Crystal, Functional, Remark, Elastic modulus [GPa]
a-Si52Se48, ML-r2SCAN+rVV10, a learned potential made the glass, 32.4